Estimates, from a fitted model

For each compound: ML-estimated total thermal conductivity [W m⁻¹ K⁻¹]; ML-estimated Debye temperature Θ_D [kelvin]; ML-estimated melting point [K]; ML-estimated bulk modulus [gigapascals]; ML-estimated highest optical phonon frequency [cm⁻¹]
TbAgSe<sub>2</sub>: 0.9 206 1400 56 190
Ba3K2S4: 1.5 220 1600 31.5 240
Sc<sub>1.5</sub>Yb<sub>0.5</sub>Si<sub>2</sub>O<sub>7</sub>: 5.2 612 2100 164 1100
Ag2SnN3: 5.9 271 990 108 750
DySr2ZnP3: 1.5 302 1700 59 310
ZrNiAs: 8 365 1900 150 290
Gd<sub>2</sub>GeAg<sub>3</sub>As<sub>7</sub>P<sub>10</sub>: 1.4 310 1100 66 440
YbI2: 1.0 120 1100 17.0 130
Sc<sub>0.96</sub>Yb<sub>0.04</sub>BO<sub>3</sub>: 18 686 1900 169 1300
Bi<sub>3.08</sub>Te<sub>1.98</sub>S<sub>0.92</sub>Se<sub>0.02</sub>: 0.53 149 860 39.7 190
Tb<sub>0.6</sub>Dy<sub>2.4</sub>Y<sub>5</sub>O<sub>12</sub>: 4.7 443 2500 146 640
Sm<sub>3</sub>Al<sub>5</sub>O<sub>12</sub>: 8 638 2200 181 860
SrZr<sub>0.9</sub>Sn<sub>0.1</sub>O<sub>3</sub>: 3.5 534 2600 154 790
Ba<sub>0.7</sub>Ca<sub>0.3</sub>Zn<sub>2</sub>P<sub>2</sub>: 1.8 329 1500 61 310
CuCo<sub>0.58</sub>Sn<sub>1.42</sub>S<sub>4</sub>: 1.0 286 1100 67 360
In<sub>0.95</sub>Yb<sub>0.05</sub>BO<sub>3</sub> (space group R-3c, No. 167): 13 529 1900 164 1300